Within ML-r²SCAN, Zr2HfSiO8 (No. 4) is found to have an electronic permittivity by r2SCAN of 4.43.